# Neural-network predictions for real and hypothetical materials

[ML-r2SCAN] Ti6Zn3CuHgIr (P4/mmm): intraband plasma energy at the r2SCAN level = 2.94 eV